* Sr8Zn2Ga (C2/m, monoclinic): ML-DFT-r2SCAN characteristic Debye temperature Θ 159 K
* CaAl2Sn5 (Immm, orthorhombic): ML-DFT-r2SCAN √⟨v_F²⟩ 10 ×10⁵ m/s
* R-3m RbHoS2(10-14) on R3m InSe(0001): ML-r²SCAN+rVV10 interface dipole barrier -0.2 eV
* YAl4AgTe11Se (R-3, rhombohedral): ML-DFT-r2SCAN r²SCAN energy gap without spin-orbit interaction 1.1 eV
* La3Co2Ge3 (Cmcm, orthorhombic): ML-DFT-r2SCAN logarithmic volume derivative of the magnetic moment 1.1
* Li2MnGeO4 (Pc, monoclinic): ML-r²SCAN+U shifted to the HSE06 gap birefringence in the long-wavelength limit 0.011
* C3H3MnLiO6 (P213, cubic): ML-r²SCAN+U+rVV10 and HSE06 phonon contribution to the static permittivity 2.2
* MnBiTi(PO4)3 (P4mm, tetragonal): ML-r²SCAN+U mh* (ab plane) 12 m_0